film of SiC(110) [F-43m] on hexagonal MoS2(0001) by ML-r²SCAN+rVV10 with HSE06 band edges -> valence band step from MoS2 to SiC -0.90 eV
BaCaBiI (P21/c) by ML-r²SCAN+rVV10 -> hole eff. mass 2.61 m_e
RuIr2Te7(001) surface (I4/mmm, #139) by an ML model of the study of adsorption in HSE06+D4 (starting from r²SCAN's structures) -> energy of adsorption of CH3 from the D4-corrected HSE06 hybrid functional 0.64 eV
BaHf2O5 (Pnma, #62), potassium-on-barium substitution (K_Ba) by ML-DD-RSH-CAM (remark: further charges may be stable) -> acceptor ionization energy (0/-) 2.03 eV
a-Ge40Te44Se16 by ML-r²SCAN+rVV10 (remark: a learned potential made the glass) -> volumetric mass density 5.19 g/cm^3
amorphous 57.5Ta2O5-23.6SiO2-18.9HfO2 (mol%) by ML-r²SCAN+rVV10 (remark: a learned potential made the glass) -> modulus of elasticity in tension 90 GPa
amorphous Zn0.9Ti0.1O1.1 on monolayer WSe2 by ML-r²SCAN with hybrid band edges (remark: a learned potential made the glass; this method failed a lab check) -> conduction-band offset ΔEc (barrier for electrons) 0.01 eV
Be0.4Zn0.6O gate dielectric on GaN by ML-r²SCAN with hybrid band edges (remark: a learned potential made the glass; this method failed a lab check) -> conduction-band offset ΔEc (barrier for electrons) 0.49 eV